{"compound": "Fm-3m HfN(100) on Fm-3m BaO(100)", "method": "ML-r2SCAN+rVV10", "remark": "this method failed a lab check", "W_sep [J/m2]": 1.13}
{"compound": "Ba6Fe8S15", "space_group": "I4/m, #87", "method": "ML-DFT (r2SCAN)", "electronic contribution to the dielectric constant from r2SCAN": 8.8}
{"compound": "amorphous Al0.84B0.14Sc0.02O0.6N0.6", "method": "ML-r2SCAN+rVV10", "remark": "a learned potential made the glass", "Young's modulus [GPa]": 188}
{"compound": "CsN2Sb", "space_group": "P6_3/mmc, #194", "system": "S-for-N substitution (S_N)", "method": "ML-r2SCAN with HSE06 band edges", "remark": "further charges may be stable", "donor level (+/0) above Ev [eV]": 1.91}
{"compound": "CsLa3Zr8", "space_group": "Fd-3m, #227", "method": "ML-DFT (PBEsol)", "bulk elastic modulus [GPa]": 52}
{"compound": "Dy6Tm4Os2Ru3S25", "space_group": "Pbam", "system": "at 300 K", "method": "ML-DFT (r2SCAN)", "isotopically pure κph [W m⁻¹ K⁻¹]": 2.15}
{"compound": "CaMg17Re", "space_group": "R3m, #160", "method": "ML-DFT (r2SCAN)", "shear modulus [GPa]": 26.2}
{"compound": "amorphous Sb95Sr5 oxide", "method": "an ML model of a learned potential", "mass density [g cm⁻³]": 4.40}
{"compound": "In0.75Ga0.25As0.4375P0.5625–ZnMgTe (Zn fraction 0.75) heterointerface (substrate: In0.375Al0.625Sb(001))", "method": "ML-HSE06 with spin–orbit coupling", "remark": "this method failed a lab check", "valence band offset Ev(In0.75Ga0.25As0.4375P0.5625) − Ev(Zn0.75Mg0.25Te) [eV]": 0.31}
{"compound": "As6Li2Zn", "space_group": "P4_2/mnm, #136", "method": "ML-DFT (r2SCAN)", "estimated E_gap [eV]": 0.47}
{"compound": "CuSn2Bi2AuS6", "space_group": "Cmcm", "method": "ML-DFT (r2SCAN)", "electronic contribution to the dielectric constant from r2SCAN": 14.2}
{"compound": "β-Al0.25In0.25Ga1.5O3/β-Al1.5In0.25Ga0.25O3 on β-Al0.5Ga1.5O3(−201)", "method": "an ML model of a dielectric-dependent hybrid with spin–orbit coupling", "remark": "this method failed a lab check", "valence band offset Ev(β-Al0.25In0.25Ga1.5O3) − Ev(β-Al1.5In0.25Ga0.25O3) [eV]": 0.33}
{"compound": "amorphous W38Si36Y26 oxynitride with 40% N", "method": "ML-hybrid DFT (HSE06)", "remark": "a learned potential made the glass", "estimated energy gap including band tails [eV]": 3.30}
{"compound": "Fm-3m CaS(100) on C2/c CaGa4O7(110)", "method": "ML-r2SCAN+rVV10", "remark": "this method failed a lab check", "W_sep [J/m2]": 1.27}
{"compound": "O6SiTc2 (110) surface", "space_group": "P4_2/mnm, #136", "method": "ML-DFT (r2SCAN)", "ionization energy [eV]": 6.28}
{"compound": "GeKO6Ta2", "space_group": "R3m, #160", "method": "ML-DFT (r2SCAN)", "estimated E_gap [eV]": 0.00}
{"compound": "Hf2LiS4", "space_group": "Fd-3m, #227", "system": "S_Hf–Hf_S double antisite, charge: 0", "method": "ML-DFT (r2SCAN)", "formation energy of a close antisite pair [eV]": 5.49}
{"compound": "amorphous Ga36Si12Te35Se17 (at.%)", "method": "an ML model of a learned potential", "mass density [g cm⁻³]": 4.61}
{"compound": "Cd2GeSe4", "space_group": "Pnma, #62", "system": "calculated at 300 K", "method": "ML-DFT (r2SCAN)", "isotopically pure κph [W m⁻¹ K⁻¹]": 1.45}
{"compound": "amorphous Fe49P22Co24Si5", "method": "ML-DFT (r2SCAN)", "remark": "a learned potential made the glass", "mass density [g cm⁻³]": 7.20}
{"compound": "gold (111) [Fm-3m] on calcium metaantimonate (10-11) [P-31m]", "method": "ML-r2SCAN+rVV10 with HSE06 band edges", "remark": "this method failed a lab check", "electron Schottky barrier [eV]": 1.65}
{"compound": "Rh2SbSi3Y3", "space_group": "P-6, #174", "method": "ML-DFT (r2SCAN)", "plasma frequency [eV]": 2.87}
{"compound": "Cs5HF4", "space_group": "R-3m", "method": "ML-DFT (r2SCAN)", "effective mass of a hole (m*h) [m₀]": 4.4}
{"compound": "As2CuIrY2", "space_group": "Pm, #6", "method": "ML-hybrid DFT (HSE06)", "estimated E_gap [eV]": 0.00}
{"compound": "amorphous P94Ge6 oxide", "method": "ML-r2SCAN with HSE06's shift", "remark": "a learned potential made the glass; this method failed a lab check", "estimated E_Tauc [eV]": 6.51}
{"compound": "As2Ca2O8Sr", "space_group": "R-3, #148", "method": "ML-hybrid DFT (HSE06)", "high-frequency dielectric constant": 3.09}
{"compound": "interface between yttrium dicarbide and InGaAs2 (001)", "method": "ML-r2SCAN with HSE06 band edges", "remark": "this method failed a lab check", "electron Schottky barrier [eV]": -0.30}
{"compound": "Ag2BaInZr", "space_group": "Imm2, #44", "method": "ML-DFT (r2SCAN)", "shear modulus [GPa]": 19.1}
{"compound": "BaMn2O4", "space_group": "Pbcn, #60", "method": "ML-DFT (r2SCAN)", "me* [m₀]": 3.2}
{"compound": "Ca2C2H", "space_group": "C2/c", "system": "Ca and H on each other's sites, charge: 0", "method": "ML-DFT (r2SCAN)", "formation energy of a close antisite pair [eV]": 4.01}
{"compound": "sodium antimonate–lead metagermanate heterointerface (substrate: SrTiO3(001))", "method": "an ML model of a dielectric-dependent hybrid with spin–orbit coupling", "remark": "this method failed a lab check", "conduction band offset Ec(PbGeO3) − Ec(NaSbO3) [eV]": -0.96}
{"compound": "K6Pb2O5", "space_group": "P-1", "system": "(010) surface", "method": "ML-r2SCAN+rVV10", "surface energy σ [J/m2]": 0.39}